Estimates, from a fitted model

# ML-estimated band gap [eV]
DyNaS4Si: 3.5
K0.44Rb0.56Cu2SbS3: 1.8
K4ZnP7: 1.5
Li2Se0.97S0.03O3: 5.4
Cu3NbS3.3Se0.7: 2.4
Ca1.8Ba0.2Ti4O9F2: 3.2
CdSeO4: 4.1
BaMgBiBr: 0.9